Rough figures, taken from calculations and perturbed at random

Calculations on a complex of a magnesium-for-silicon substitution and a carbon-for-nitrogen substitution in β-silicon nitride with approximate HSE06 (remark: C_N–Mg_Si can rearrange into a lower defect) yield a binding energy of the complex (energy released on pairing) for C_N• + Mg_Si× -> (C_N-Mg_Si)• of 1.42 eV.